monoclinic KAcCuO3 (C2/m, no. 12) by ML-DFT-r2SCAN => predicted least direct gap 1.27 eV